Approximate values: calculated results with some random noise added.

This section concerns aluminum(111)/tantalum disilicide (112̄1), whose W_sep in approximate r2SCAN+rVV10 is about 2.9 J m-2.
For a system consisting of cadmium selenide (112̄0) (P6₃mc) deposited on beryllium sulfide (110) (F4̄3m), the approximate r2SCAN+rVV10 W_sep is about 0.2 J m-2.
With exchange and correlation described by approximate r2SCAN+rVV10, the W_sep for tin(100) (I4₁/amd) deposited on TbNiSb(110) (F4̄3m) (remark: this method failed a lab check: work of separation) is about 1.69 J m-2.
When pentamolybdenum trisilicide (101) (I4/mcm) deposited on ScAl₃N₄(010) (Cm) [wurtzite (11-20)] (remark: this method failed a lab check: work of separation) is treated with approximate r2SCAN+rVV10, the W_sep is about 2.00 J m-2.
The approximate r2SCAN+rVV10 number for the W_sep of technetium(101̄1) (P6₃/mmc) deposited on copper selenophosphate (010) (Pmn2₁) (remark: this method failed a lab check: work of separation) is about 2.8 J m-2.
Approximate r2SCAN+rVV10 predicts the W_sep for dimolybdenum carbide (010) (Pbcn) deposited on Pd₅B₂(111̄) (C2/c) to be about 3.63 J m-2.
We report the approximate r2SCAN+rVV10 W_sep for TiW(110) (Fd3̄m) [bcc (110)] deposited on beryllium selenide (110) (F4̄3m) (remark: this method failed a lab check: work of separation) as about 1.6 J m-2.
Turning to Pm(0001) (P6₃/mmc) deposited on InGaO₃(0001) (P6₃/mmc) (remark: this method failed a lab check: work of separation), the approximate r2SCAN+rVV10 W_sep amounts to 3.86 J m-2.
With approximate r2SCAN+rVV10, the W_sep for sodium oxide (111) (Fm3̄m) deposited on indium monosulfide (010) (Pnnm) is about 0.19 J m-2.
The approximate r2SCAN+rVV10 W_sep for Fm-3m PaN(111) on P6322 Ni3N(10-11) is 5.41 J m-2.
With the approximate r2SCAN+rVV10 functional, the W_sep for yttrium disilicide (001) (I4₁/amd) deposited on platinum manganese (001) (P4/mmm) works out to 4.09 J m-2.
Turning to Pm-3m FeRh(110) on Pm-3m TmAu(110), the approximate r2SCAN+rVV10 W_sep amounts to 3.40 J m-2.
The value we adopt for the approximate r2SCAN+rVV10 work of separation W_sep of 2L-FeTe (remark: this method failed a lab check: work of separation) is about 0.01 J m-2.
Q: What is the approximate r2SCAN+rVV10 W_sep for W(110) on VB(111) (CrB structure)? A: about 5.8 J m-2.
The W_sep for cobalt(110) (Fm3̄m) deposited on YNiSb(110) (F4̄3m) (remark: this method failed a lab check: work of separation), according to approximate r2SCAN+rVV10, is 2.9 J m-2.
For the W_sep of R-3m Sb(0001) on Pm-3n Nb3Pt(111), approximate r2SCAN+rVV10 yields about 2.27 J m-2.
In the case of Pbcn BiVO4(010) on P-3m1 La2O3(01-11), the W_sep from approximate r2SCAN+rVV10 is 0.72 J m-2.
